Properties predicted by machine learning for real and hypothetical materials.

amorphous La12.9Al12.9Ta10.1O64
functional: an ML model of a learned potential
density: 5.95 g/cm³

amorphous Sb5Si9S60Se26
functional: an ML model of a learned potential
density: 2.69 g/cm³

amorphous Al18.1Ta13Si3.1O65.8
functional: an ML model of a learned potential
density: 4.86 g/cm³

amorphous Ge62As6Se32
functional: an ML model of a learned potential
density: 4.75 g/cm³